crystal & method & unrelaxed W$_{sep}$ [J m⁻²] \\
\hline
SnSe$_2$ monolayer in contact with Pb (100) & ML-r²SCAN+rVV10 & 0.65 \\
monolayer PtS2 on NiSi2(111) & ML-r²SCAN+rVV10 & 0.73 \\